Output of a DFT surrogate for materials that may not exist (not simulated directly):

amorphous S92Ta8 oxynitride with 30% N was studied in ML-DFT (r2SCAN) (remark: a learned potential made the glass), where its estimated electronic band gap taking tail states into account equals 2.49 eV.